Estimates for ideal, clean interfaces

## Hf2Te (001) on a Sr2Nb5O9 (001) substrate
estimated r2SCAN+rVV10 results
work of separation W_sep: 1.11 J/m2

## film of Pd (111) on Sc-terminated ScB2 (0001)
estimated r2SCAN+rVV10 results
remark: this method has passed no lab check, and failed one on pairs that react
work of separation W_sep: 5 J/m2

## film of Pd (001) on KCl (110)
estimated r2SCAN+rVV10 results
remark: this method failed a lab check: a work of adhesion's change between two substrates
work of separation W_sep: 0.65 J/m2

## V (110) on an Yb (110) substrate
estimated r2SCAN+rVV10 results
work of separation W_sep: 2.04 J/m2

## I4/mmm HfH2(112) on I4/mmm TaNi2(001)
estimated r2SCAN+rVV10 results
work of separation W_sep: 3.58 J/m2

## Hf (10-11) on a SnSe (100) (Pnma) substrate
estimated r2SCAN+rVV10 results
remark: this method failed a lab check: work of separation
work of separation W_sep: 2.52 J/m2

## PrPt2 (111) on a Ba2MgWO6 (111) substrate
estimated r2SCAN+rVV10 results
remark: this method failed a lab check: work of separation
work of separation W_sep: 2.42 J/m2

## Hf2Te (100) on a NaLuS2 (0001) substrate
estimated r2SCAN+rVV10 results
remark: this method failed a lab check: work of separation
work of separation W_sep: 0.5 J/m2

## ThGe (100) on a SrTe (100) substrate
estimated r2SCAN+rVV10 results
remark: this method failed a lab check: work of separation
work of separation W_sep: 0.56 J/m2

## P63/mmc Ti(0001) on Pnma GeSe(001)
estimated r2SCAN+rVV10 results
remark: this method failed a lab check: work of separation
work of separation W_sep: 3.12 J/m2

## NdZn (100) on a Rh2O3 (010) substrate
estimated r2SCAN+rVV10 results
remark: this method failed a lab check: work of separation
work of separation W_sep: 4.39 J/m2

## LaS (100) on a BaF2 (110) substrate
estimated r2SCAN+rVV10 results
remark: this method failed a lab check: work of separation
work of separation W_sep: 0.95 J/m2

## LaOCl (001) on a MnTe (0001) substrate
estimated r2SCAN+rVV10 results
work of separation W_sep: 0.22 J/m2

## LaGaO3 (100) on an AlGaAs2 (100) [zincblende (110)] substrate
estimated r2SCAN+rVV10 results
work of separation W_sep: 1.99 J/m2

## Ti5Si3 (10-10) on a CuSe2 (010) substrate
estimated r2SCAN+rVV10 results
work of separation W_sep: 3.39 J/m2

## Cu (110) on a TiIr3 (100) substrate
estimated r2SCAN+rVV10 results
work of separation W_sep: 3.94 J/m2

## AgMg(110) on LiGaO2(100) (β-NaFeO2 structure)
estimated r2SCAN+rVV10 results
remark: this method failed a lab check: a work of adhesion's change between two substrates
work of separation W_sep: 1.73 J/m2

## Ni3N (11-21) on a Cd (0001) substrate
estimated r2SCAN+rVV10 results
work of separation W_sep: 2.38 J/m2

## R-3m RbHoS2(0001) on R3m MoS2(0001)
estimated r2SCAN+rVV10 results
work of separation W_sep: 0.23 J/m2

## NiSi (011) on a SmRh (100) substrate
estimated r2SCAN+rVV10 results
work of separation W_sep: 4.14 J/m2

## CoSi (111) on a TmIn3 (111) substrate
estimated r2SCAN+rVV10 results
work of separation W_sep: 3.03 J/m2

## NbGa3 (001) on an Ag2O (100) substrate
estimated r2SCAN+rVV10 results
remark: this method failed a lab check: work of separation
work of separation W_sep: 3.02 J/m2

## Pnma YF3(010) on Fm-3m Li3Sb(100)
estimated r2SCAN+rVV10 results
work of separation W_sep: 0.56 J/m2

## Fm-3m Li2Se(111) on F-43m CdSe(111)A
estimated r2SCAN+rVV10 results
work of separation W_sep: 0.63 J/m2

## Fm-3m ScB12(110) on R-3m RbDyO2(10-14)
estimated r2SCAN+rVV10 results
remark: this method failed a lab check: work of separation
work of separation W_sep: 1.73 J/m2

## AgCl (100) on a Ba2TiO4 (001) substrate
estimated r2SCAN+rVV10 results
work of separation W_sep: 0.87 J/m2

## I-4 Cu2ZnSnS4(001) on Pnma Na2S5(011)
estimated r2SCAN+rVV10 results
work of separation W_sep: 0.49 J/m2

## film of Bi (0001) on TaC (001)
estimated r2SCAN+rVV10 results
remark: this method has passed no lab check, and failed one on pairs that react
work of separation W_sep: 0.77 J/m2

## Sn (110) on a Mg2NF (101) substrate
estimated r2SCAN+rVV10 results
remark: this method failed a lab check: work of separation
work of separation W_sep: 0.66 J/m2

## FePt (001) on a TmIn3 (110) substrate
estimated r2SCAN+rVV10 results
work of separation W_sep: 2.97 J/m2

## Ni (110) on a Pt2Ge (10-10) substrate
estimated r2SCAN+rVV10 results
work of separation W_sep: 3.71 J/m2

## P-3m1 ThCu2P2(10-11) on Fm-3m RbI(110)
estimated r2SCAN+rVV10 results
work of separation W_sep: 0.53 J/m2